Estimates from a network trained on simulations for materials that may not exist (not first-principles results)

amorphous SnSe by ML-r2SCAN+rVV10 (remark: a learned potential made the glass) → density 5.33 g/cm³
amorphous molybdenum-hafnium-germanium-nitrogen (29 at.% Mo, 6 at.% Hf, 56 at.% Ge and 9 at.% N) by ML-r2SCAN meta-GGA (remark: a learned potential made the glass) → density 7.86 g/cm³
amorphous germanium-antimony-selenium (17 at.% Ge, 55 at.% Sb and 28 at.% Se) by ML-r2SCAN+rVV10 (remark: a learned potential made the glass) → density 5.62 g/cm³
amorphous Al-Ga-W-O (cation ratio Al:Ga:W = 66:20:14) by ML-r2SCAN+rVV10 (remark: a learned potential made the glass) → density 4.36 g/cm³
amorphous aluminum-calcium-gallium (64 at.% Al, 19 at.% Ca and 17 at.% Ga) by ML-r2SCAN+rVV10 (remark: a learned potential made the glass) → density 3.32 g/cm³
amorphous calcium-titanium-molybdenum-tungsten (76 at.% Ca, 16 at.% Ti, 4 at.% Mo and 4 at.% W) by ML-r2SCAN meta-GGA (remark: a learned potential made the glass) → density 2.20 g/cm³
amorphous Al60Mo40 oxide by ML-r2SCAN+rVV10 (remark: a learned potential made the glass) → density 4.24 g/cm³
amorphous Ti/Zr-doped Ta$_{2}$O$_{5}$ (5 cation % Ti and 5 cation % Zr) by ML-r2SCAN+rVV10 (remark: a learned potential made the glass) → density 7.29 g/cm³